Calculated results with some random noise added

Formula; System; Theory; (0/2-) thermodynamic transition level below the conduction band edge [eV]
ferroelectric orthorhombic hafnium oxide; F(O)–Y(Hf) complex; approximate HSE06; 0.89